ZnO (000-1)–Ba interface
functional: ML-r2SCAN meta-GGA
interface energy: -3.43 J/m²

CuCl (space group P63mc), (21-30) surface
functional: ML-r²SCAN+rVV10
ionization potential: 5.01 eV

Pd, dilute Co dopant
functional: ML-r2SCAN meta-GGA
heat of solution from its element: -0.13 eV

Eu20B12Te9H4O27 (space group Pmna)
functional: ML-HSE06 hybrid DFT
estimated band gap: 1.97 eV

YVGe3 (space group P63/mmc)
functional: ML-DFT (PBEsol)
bulk modulus: 113 GPa

Ca3Mg3Ag3PS10 (space group I-42d)
functional: ML-HSE06 hybrid DFT
estimated band gap: 2.66 eV

Li6LaAs3 (space group R3m)
functional: ML-HSE06 hybrid DFT
estimated band gap: 1.19 eV

a-Al0.9Mg0.1O1.45/4H-SiC insulator-semiconductor interface
functional: ML-r²SCAN with hybrid band edges
remark: a learned potential made the glass; this method failed a lab check
electron barrier: 0.89 eV

polar orthorhombic HfO2 (space group Pca21), Nb_Hf defect
functional: ML-r2SCAN meta-GGA
remark: further charges may be stable
transition level above valence band (0/-1): 4.17 eV

NaLi4Mn4NbO11 (space group P-1)
functional: ML-HSE06 hybrid DFT
estimated band gap: 2.69 eV

Sc3RhAg (space group P21/c)
functional: ML-r2SCAN meta-GGA
estimated band gap: 0.00 eV

Cu4SiGeO8F4(001) surface (space group P1), from the bulk band edges
functional: ML-r²SCAN+U
ionization potential: 8.04 eV

C8H7N3S2 (space group P212121)
functional: ML-r²SCAN+rVV10
hole mass: 7.1 m_e

CsTiWO4(AsO4) (space group P3)
functional: ML-r2SCAN meta-GGA
remark: without LO-TO splitting
highest zone-center phonon: 1005 cm-1

LaAu (space group Cmcm)
functional: ML-PBEsol with spin–orbit coupling
resistivity at 300 K: 39.4 μΩ cm

Ti4NiBi2(110) surface (space group I4/mcm)
functional: ML-r²SCAN+rVV10
surface energy: 0.97 J/m2

MgSi2O4 (space group Fd-3m)
functional: ML-DFT (PBEsol)
shear modulus: 60 GPa

KNaZrS3 (space group C2/c)
functional: ML-r²SCAN+rVV10
estimated band gap: 2.27 eV

Ba2GdUO6 (space group Fm-3m)
functional: ML-r²SCAN+U
estimated band gap: 2.72 eV

NbCrN2 (space group Fd-3m), (331) surface
functional: ML-r2SCAN meta-GGA
work function: 3.63 eV

La2AgFe2 (space group P4/mbm)
functional: ML-r2SCAN meta-GGA
plasma frequency: 2.46 eV

Cs2BeTiSe4 (space group Fddd)
functional: ML-r²SCAN+rVV10
electron effective mass: 2.32 m_e

LiAlSnTe4 (space group Imma)
functional: ML-r2SCAN meta-GGA
hole mass: 0.58 m_e

CuAu (101) in contact with Nb-terminated Nb2AlC (0001)
functional: ML-r²SCAN+rVV10
remark: this method failed a lab check
work of separation: 4.12 J/m²